Estimates for ideal, clean interfaces

estimated r2SCAN+rVV10 predicts that TiTc(100) on a TbHg(111) substrate has a work of separation per unit area of 3.44 J m⁻².